Predictions of a model fitted to DFT for known or invented materials.

CuYCaO3Cl (space group P4/nmm); ML-r2SCAN; spacing between the uppermost valence band and the next one of like spin 0.077 eV
RuU3K2O12 (space group R-3m); ML-r2SCAN; spacing between the uppermost valence band and the next one of like spin 0.430 eV
K2EuC2O6 (space group R-3m); ML-r2SCAN; spacing between the uppermost valence band and the next one of like spin 0.007 eV
PbOs2BaF10 (space group P21/m); ML-r2SCAN+U; spacing between the uppermost valence band and the next one of like spin 0.003 eV
PrMnInSe3 (space group P21/m); ML-r2SCAN+rVV10; spacing between the uppermost valence band and the next one of like spin 0.204 eV
C28H28CuN2O8 (space group P-1); ML-r2SCAN+rVV10; spacing between the uppermost valence band and the next one of like spin 0.464 eV
ZnFeIO4 (space group C2/m); ML-r2SCAN+U; spacing between the uppermost valence band and the next one of like spin 0.134 eV
CsRbNpO3 (space group C2/c); ML-r2SCAN+rVV10; spacing between the uppermost valence band and the next one of like spin 0.030 eV